These calculated values have been blurred a little, so none is exact

{"formula": "HfO2", "sg": "Pca21", "case": "Si occupying one Hf site directly beside a single O vacancy", "xc": "approximate HSE06", "location of ε(+2/+1) above the valence band edge [eV]": 3.84}
{"formula": "α-GaN", "case": "nearest-neighbor pair of a V_Ga vacancy and a Si_Ga substitution", "xc": "approximate HSE06", "ε(-1/-2) above the valence band maximum [eV]": 2.08}
{"formula": "diamond cubic Si", "sg": "Fd-3m", "case": "single F interstitial paired with Se occupying one Si site at nearest-neighbour distance", "xc": "approximate HSE06", "binding energy with pair and constituents neutral [eV]": 1.72}